compound; symmetry; case; theory; remark; result
Na2O (110) (Fm-3m)/BaTiO3 (110) (P4mm) junction; -; -; ML-r2SCAN+rVV10; this method failed a lab check; interface separation energy 1.4 J m-2
BiAl0.25Y0.75O3/LaScO3 on LaScO3(001); -; -; an ML model of a dielectric-dependent hybrid + SOC; this method failed a lab check; valence band offset (first layer relative to the second layer) 0.9 eV
triclinic Gd7Cu16TiO32; No. 1; -; ML-r2SCAN+U; -; shear elastic modulus 69 GPa
triclinic Bi2Ge2O7; No. 2; N(O); ML-HSE06 hybrid DFT; further charges may be stable; E(-1/0) - E_VBM 1.1 eV
orthorhombic Ba2SmO2(AsO4); No. 36; Tm(Sm), in the growth that favours it most; ML-r2SCAN with HSE06 band edges; further charges may be stable; defect formation enthalpy with the Fermi energy at midgap 0.1 eV
monoclinic Fr6HBr2Cl3; No. 12; -; ML-r2SCAN+rVV10; -; electron effective mass 0.5 m₀
TlAl3O6; R-3; -; ML-r2SCAN meta-GGA; -; predicted energy band gap 2.5 eV
orthorhombic MnZr2N3; No. 71; -; ML-r2SCAN meta-GGA; -; electron-phonon resistivity at 300 K 42 uOhm cm
LaCu4In2; I4/mmm; (101) surface; ML-r2SCAN meta-GGA; -; surface energy σ 1.1 J m-2
amorphous Co64La26Sr10 oxide; -; -; ML-r2SCAN+rVV10; a learned potential made the glass; density ρ 5.7 g/cm3
InSb/Ga0.9375In0.0625N heterojunction, pseudomorphic on InN(0001); -; -; ML-HSE06 + SOC; this method failed a lab check; conduction band offset (second layer relative to the first layer) -0.2 eV
orthorhombic HfNiFe; No. 62; (101) surface plane; ML-DFT (PBEsol); -; surface energy σ 2.5 J m-2